Estimates, from a fitted model

Na5TlO4 [P4_2/nmc]? ML-estimated direct gap is 2.16 electronvolts.
Sr4Sb2O? ML-estimated direct gap is 2.07 electronvolts.